Machine-learning estimates for real and hypothetical materials (not first-principles results).

Compound	Space group	System	Functional	Remark	Formation energy with Fermi level in mid gap [eV]
MgCdSi2P4	I-4	interstitial B, in the growth that favours it most	ML-r²SCAN with HSE06 band edges	further charges may be stable	3.58
In2SnO5	Cmcm	native In interstitial, in the growth that favours it most	ML-r²SCAN with HSE06 band edges	further charges may be stable	-1.91
Sr3ZrO5	C2	Sr on the O site, in the growth that favours it most	ML-r²SCAN with HSE06 band edges	further charges may be stable	1.37
Rb2Te3	Pnma	Se on Te's site, in the growth that favours it most	ML-r²SCAN+rVV10 with HSE06 band edges	further charges may be stable	0.00